compound	theory	remark	gate threshold voltage shift [V]
amorphous SiO2/HfO2 with an oxide layer of 75% V and 25% Lu	ML-r2SCAN	a learned potential made the glass; this method failed a lab check; the HfO2 is largely crystalline	-0.147
amorphous SiO2/HfO2 stack with an oxide layer whose cations are 75% tin and 25% thallium	ML-r2SCAN	a learned potential made the glass; this method failed a lab check; the HfO2 is largely crystalline	-0.335